Predictions of a model fitted to DFT for possibly hypothetical materials (not calculations):

With ML-r2SCAN meta-GGA, we obtain for orthorhombic In1 La4 Si3 (Pmm2) a shear modulus of 39 GPa.
With ML-r2SCAN meta-GGA, we obtain for tetragonal Al1 Bi4 Co3 O24 Sr8(310) (I4/m) an ionization energy of 5.5 eV.
Calculations on a film of Zr (0001) on MgGeN2 (100) with ML-r2SCAN+rVV10 with HSE06 band edges (remark: this method failed a lab check) yield an electron barrier of 1.4 eV.
Calculations on rhombohedral Bi3 Rb3 S8 U1 (R-3m) with ML-HSE06 hybrid DFT yield a predicted band gap of 2.5 eV.